Estimates, from a fitted model

Columns: ML-estimated Poisson's ratio σ; ML-estimated volume per atom [Å³/atom]
AlCH₈O (space group No. 62) = 0.29, 10.2
CHOTi (space group Fm-3m) = 0.26, 8.9
LiEuF₄ = 0.30, 12.2
Nd2V2P2O5 = 0.28, 13.6
Sr3RhS3N3 = 0.28, 20
Nd₂CaAl₂O₇ = 0.24, 11.4
MnN₀.₉₂₁₆As₀.₀₃₈₄ = 0.25, 9.7
HfNd₂Sb₄Ir₄ = 0.31, 21
NbAl3Cu3Ge3O16 = 0.31, 12.1
Zr₃Mn₂In₂N₃ (space group No. 225) = 0.27, 14.4
KTlF₂ = 0.32, 21
K₇Pt₃Cl₁₃ = 0.25, 29
Sr₁₀H₇SN = 0.25, 24
Ga₃Os₅ = 0.32, 14.0
Sb₆N (space group No. 166) = 0.25, 27
Al2Li2Si3N = 0.22, 15.3
Li₃AlC = 0.20, 12.8
Ca2CrCuN2 = 0.26, 15.3
VN₀.₉₉₈₃O₀.₀₀₁₇ (space group No. 186) = 0.27, 9.0
K₇Si₂F₁₅ = 0.28, 15.4
Si₀.₅₄Ge₀.₄₆ = 0.22, 21
Ni0.99Pd0.01 = 0.31, 11.0
Al₀.₈Co₆.₃₂W₀.₈₀₉₆V₀.₀₇₀₄ = 0.29, 11.6
HfScCN = 0.18, 12.2
Cu₃Si (tricopper silicide) = 0.31, 11.9
HoGaTi = 0.25, 21
Fe₂Ge₃Pb₃O₁₂ = 0.30, 13.5
Lu2SiP2S10 = 0.28, 22
Mn₂CoB₂ = 0.24, 9.0
Y4FeSi12 = 0.21, 17.4
Nb₂In₀.₃Sn₀.₇C = 0.27, 15.6
TaCr2Ge (space group P63/mmc) = 0.25, 13.8